Surrogate-model predictions

orthorhombic IrGe(011)/cubic CdSe(110) interface by surrogate r²SCAN+rVV10 (remark: this method failed a lab check: work of separation) => W_sep 1.1 J m⁻²